formula & space group & case & theory & remark & result \\
\hline
Al$_{4}$Ga$_{3}$Se$_{11}$ & Pca2$_{1}$ & (010) facet & ML-r2SCAN+rVV10 & - & valence band maximum below the vacuum level 6.0 eV \\
Ca4MnTe5 & I-4 & - & ML-r2SCAN+rVV10 & - & bulk modulus K 29 GPa \\
amorphous 78ZrO$_{2}$·22Al$_{2}$O$_{3}$ & - & - & ML-DFT-r2SCAN & a learned potential made the glass & static relative permittivity ε$_{r}$ 19 \\
AgHfO$_{5}$V & C2/c & - & ML-DFT-HSE06 & - & optical permittivity ε$_{opt}$ 4.2 \\
VRh$_{3}$(100) deposited on LiCl(100), coincidence cell 2 & - & - & ML-r2SCAN+rVV10 with HSE06 band edges & this method failed a lab check & n-type Schottky barrier 3.1 eV \\
MgWON2 & Pmc21 & (010) surface, from the bulk band edges & ML-DFT-HSE06 & - & valence band maximum below the vacuum level 6.1 eV \\
LiH(100) grown on AlP(110), coincidence cell 2 & - & - & ML-r2SCAN+rVV10 & this method failed a lab check & work of separation 0.7 J/m2 \\
junction between GaAs$_{0.3125}$Sb$_{0.6875}$ and In$_{0.625}$Ga$_{0.375}$As$_{0.8125}$Sb$_{0.1875}$ on GaSb(001) & - & - & ML-HSE06 + spin-orbit coupling & this method failed a lab check & conduction band lineup (second layer measured from the first layer) -0.4 eV \\
NaO$_{4}$Rb$_{2}$V & Cmc2$_{1}$ & at 300 K & ML-DFT-r2SCAN & - & lattice thermal conductivity κ$_{l}$ in the absence of isotopic disorder 0.9 W/(m·K) \\
Dy$_{4}$HgSe$_{2}$ & Cmcm & interchange of one Hg atom and one Dy atom, charge: 0 & ML-DFT-r2SCAN & - & close anti-site pair energy 2.9 eV \\
amorphous 78.1GeO$_{2}$·17.7SiO$_{2}$·4.2P$_{2}$O$_{5}$ & - & - & ML-r2SCAN+rVV10 & a learned potential made the glass & Young's modulus E 48 GPa \\
amorphous Ge$_{46}$Si$_{17}$Te$_{20}$Se$_{17}$ & - & - & an ML model of a learned potential & - & specific mass 4.6 g/cm³ \\
C$_{20}$H$_{14}$F$_{4}$I$_{2}$N$_{4}$O$_{2}$ & P$\bar{1}$ & - & ML-r2SCAN+rVV10 & - & electron effective mass 6 m0 \\
Pb$_{3}$Lu on top of a-SiO$_{2}$ & - & - & ML-DFT-r2SCAN & a learned potential made the glass; this method failed a lab check & metal gate effective work function 3.9 eV \\
GaTi$_{2}$V & Ama2 & - & ML-DFT-r2SCAN & - & formation enthalpy -0.3 eV atom⁻¹ \\
ordered SrNdIn$_{0.4}$Ga$_{0.6}$O$_{4}$ & R3 & - & ML-DFT-HSE06 & - & optical permittivity ε$_{opt}$ 3.9 \\
Re & P6$_{3}$/mmc & S as a dilute alloying solute & ML-DFT-r2SCAN & - & heat of solution ΔH$_{sol}$ from the pure element 1.9 eV \\
BiAlO$_{3}$(11$\bar{2}$0) grown on Ge(110) & - & - & ML-r2SCAN+rVV10 & this method failed a lab check & work of separation 1.7 J/m2 \\
PRu & R$\bar{3}$m & - & ML-DFT-PBEsol & - & electrical resistivity at 300 K 25 μΩ-cm \\
amorphous As$_{52}$Te$_{38}$Se$_{10}$ & - & - & an ML model of a learned potential & - & specific mass 5.1 g/cm³ \\
Ag$_{5}$Ga$_{2}$ & Ibam & vacancy-mediated Ag self-diffusion, path: the easiest & ML-r2SCAN on a learned potential's paths & - & diffusion energy barrier 0.3 eV \\
BCoO$_{5}$Zn$_{2}$ & Pbam & - & ML-DFT-HSE06 & - & optical permittivity ε$_{opt}$ 4.2 \\
crystalline Nb$_{3}$YN$_{4}$ on top of a-Al$_{2}$O$_{3}$ & - & - & ML-DFT-r2SCAN & a learned potential made the glass & rigid work of separation 1.6 J/m2 \\
AgAu$_{4}$Tb & F$\bar{4}$3m & (110) facet & an ML model of the study of adsorption in HSE06+D4 (starting from r2SCAN's structures) & - & energy change on hydrogen adsorption using the HSE06 hybrid functional with Grimme's D4 dispersion -0.4 eV \\
amorphous W$_{19}$Sn$_{12}$Se$_{69}$ & - & - & ML-DFT-r2SCAN & a learned potential made the glass & static relative permittivity ε$_{r}$ 14 \\
FePt$_{4}$RhRu & R$\bar{3}$m & - & ML-DFT-r2SCAN & - & formation enthalpy -0.1 eV atom⁻¹ \\
Se$_{3}$Sr$_{2}$Y & I4/mmm & - & ML-r2SCAN+rVV10 & - & intraband plasma frequency 3.5 eV \\
Ba$_{5}$Ga$_{3}$InO$_{41}$Ta$_{12}$ & R$\bar{3}$ & (10$\bar{1}$1) facet, from the bulk band edges & ML-DFT-HSE06 & - & valence band maximum below the vacuum level 7.8 eV \\
Cr$_{2}$In$_{6}$MgO$_{18}$V$_{3}$ & P$\bar{1}$ & - & ML-r2SCAN+U & - & shear modulus μ 79 GPa \\
Cu$_{2}$LaTe$_{4}$Y & P3m1 & - & ML-DFT-HSE06 & - & formation enthalpy -1.2 eV atom⁻¹ \\
ordered Sr$_{0.5}$Ca$_{0.5}$Au$_{2}$Sn & P$\bar{6}$m2 & - & ML-DFT-r2SCAN & - & intraband plasma frequency 4.9 eV \\
O$_{40}$RhSb$_{16}$Sc$_{9}$ & C2/m & - & ML-DFT-r2SCAN & - & estimated E$_{gap}$ 1.7 eV \\